{"compound": "W5Si3–4H-SiC (000-1) interface", "method": "ML-r2SCAN with HSE06 band edges", "remark": "this method failed a lab check", "ΦBn [eV]": 1.45}
{"compound": "Ti3Pt5–GaAs (110) interface", "method": "ML-r2SCAN with HSE06 band edges", "remark": "this method failed a lab check", "ΦBn [eV]": 0.55}
{"compound": "Zr3Au–InGaP2 (110) interface", "method": "ML-r2SCAN with HSE06 band edges", "remark": "this method failed a lab check", "ΦBn [eV]": 0.79}
{"compound": "Ni3B–O-terminated diamond (001) interface", "method": "ML-r2SCAN with HSE06 band edges", "remark": "this method failed a lab check", "ΦBn [eV]": 3.03}
{"compound": "HfRh on ZnS(001)", "method": "ML-r2SCAN with HSE06 band edges", "remark": "this method failed a lab check", "ΦBn [eV]": 0.93}
{"compound": "ScNi2Ga–CdTe (110) interface", "method": "ML-r2SCAN with HSE06 band edges", "remark": "this method failed a lab check", "ΦBn [eV]": -0.19}
{"compound": "Sc5Si3 on 6H-SiC(000-1)", "method": "ML-r2SCAN with HSE06 band edges", "remark": "this method failed a lab check", "ΦBn [eV]": 0.94}
{"compound": "Au3Cu–Ge (110) interface", "method": "ML-r2SCAN with HSE06 band edges", "remark": "this method failed a lab check", "ΦBn [eV]": 0.64}
{"compound": "YIn3 on Si(111)", "method": "ML-r2SCAN with HSE06 band edges", "remark": "this method failed a lab check", "ΦBn [eV]": 0.32}
{"compound": "LaPd3–Si (001) interface, with Pt segregated at the interface", "method": "ML-r2SCAN with HSE06 band edges", "remark": "this method failed a lab check", "ΦBn [eV]": 0.54}
{"compound": "Hf4CuSi4–O-terminated diamond (001) interface", "method": "ML-r2SCAN with HSE06 band edges", "remark": "this method failed a lab check", "ΦBn [eV]": 2.85}
{"compound": "TiPt3–H-terminated diamond (001) interface", "method": "ML-r2SCAN with HSE06 band edges", "remark": "this method failed a lab check", "ΦBn [eV]": 4.90}
{"compound": "Co–6H-SiC (0001) interface", "method": "ML-r2SCAN with HSE06 band edges", "remark": "this method failed a lab check", "ΦBn [eV]": 1.36}
{"compound": "ZrSi on ZnO(10-10)", "method": "ML-r2SCAN with HSE06 band edges", "remark": "this method failed a lab check", "ΦBn [eV]": -0.19}
{"compound": "RhSb–ZnO (000-1) interface", "method": "ML-r2SCAN with HSE06 band edges", "remark": "this method failed a lab check", "ΦBn [eV]": 0.70}
{"compound": "TiH2 on diamond(111)", "method": "ML-r2SCAN with HSE06 band edges", "remark": "this method failed a lab check", "ΦBn [eV]": 4.15}